To the reader: each result here is what a machine-learned model estimates the named functional would give, not a calculation or measurement. Some random noise has been added.

Surrogate r2SCAN | Te substituting for Si at the interface of Si(111) with an overlayer of PdGe (remark: an idealized interface) | segregation energy (dopant energy at the best interface site minus that inside the semiconductor) | about -1.5 eV
Modelling C at a site normally held by Ge in the first coordination shell of Fe substituting for Ge in SiGe, ordered as zinc blende (the real alloy is random) with surrogate HSE06, one finds that the binding energy (drop in energy from two distant neutral defects to one neutral pair) is about -0.1 eV.
The short answer is that the surrogate r2SCAN relaxed adhesion energy (work per area to split the interface, minimized over which surface keeps the impurity) for TaN-ended Ta2N(10-11) (ε-Fe2N structure) covered first with 2.1e14 atoms/cm² of S and then with Au(001) (remark: not checked against measurements) is 1.04 J/m2.
For reference, the surrogate r2SCAN dopant segregation energy (best interface site relative to the semiconductor interior, negative if the interface is preferred) for C substituting for Ge at the plane of contact between TiSi2 and Ge(111) (remark: an idealized interface) is -2.1 eV.
The surrogate r2SCAN number for the work of separation (relaxed, with the impurity staying on whichever surface gives the lower energy) of the Na(110)/ZrO2(101) (tetragonal zirconia structure) interface after the addition of a sheet density of 5.3e14 Cl atoms per cm² (remark: not checked against measurements) is 0.56 J/m2.
For the cluster binding energy (isolated neutral vacancy and dopants minus the neutral cluster) of a complex of one vacancy and one S and one Sn on adjoining lattice sites in silicon, surrogate HSE06 yields about 4.1 eV.
The table lists the surrogate HSE06 pair binding strength (energy by which the neutral pair lies below its separate neutral constituents) for substitutional Bi on the Ge site as a nearest neighbour of S on the Ge sublattice in SiGe, ordered as zinc blende (the real alloy is random) as 0.29 eV.
Going by surrogate r2SCAN, the separation energy per unit area (after relaxation, impurity kept on the side that minimizes the energy) for B-ended MgB2(0001) (aluminium diboride structure) coated with Mg(0001), with 5.3e14 atoms/cm² of Zr at the boundary (remark: not checked against measurements) should be 2.2 J/m².
Property: defect binding energy (pair and separate parts all uncharged, positive means bound); system: interstitial Mn directly beside a single Nb interstitial in Si (Fd-3m); surrogate HSE06 value: about 1.0 eV.
The predicted segregation energy (dopant energy at the best interface site minus that inside the semiconductor) for Ti5Si3 on Ge(110) with substitutional As at the interface (remark: an idealized interface), using surrogate r2SCAN, is about -1.4 eV.
The value we adopt for the surrogate r2SCAN+rVV10 relaxed separation energy per unit area of the Rh(111)/delafossite-type PdCoO2(01-12) interface after the addition of 7.3 atoms of Cl per square nanometre (remark: this method has passed no lab check, and failed one on pairs that react) is 0.5 J/m2.
